Estimated by a model fitted to DFT

surrogate r2SCAN+rVV10 run on K3AuO (100) with a NdTe (100) overlayer (remark: this method failed a lab check: work of separation) finished: work of separation = 0.45 J/m²
surrogate r2SCAN+rVV10 run on P-6m2 NbN(10-12) on Cmcm ZrGe2(010) finished: work of separation = 3.8 J/m²